These calculated values have been blurred a little, so none is exact.

We report the approximate r2SCAN+rVV10 rigid work of separation for a Ti(11-20) contact to ML PtS2 (remark: the sheet didn't stay whole) as about 9.72 J/m^2.
The short answer is that the approximate HSE E(interstitial in Ge interior) − E(main interface site) for Cu (interstitial) at the boundary between the Si0.5Ge0.5 layer and the underlying Ge(001) (1.55·10¹⁴ at./cm²) (remark: another sort of site lies lower; the alloy is an ordered stand-in) is 0.3 eV.
Result for a film of crystalline WAlN2 on amorphous HfO2 (remark: a learned potential made the glass), approximate r²SCAN level, unrelaxed work of adhesion: about 2.7 J/m^2.
The approximate HSE functional places the metastable E(3-/4-) - E_VBM for Ge on Zr's site next to a vacancy of Zr in monoclinic ZrO2 (P21/c) (remark: Ge_Zr–v_Zr(-4) may not be converged) at about 1.85 eV.
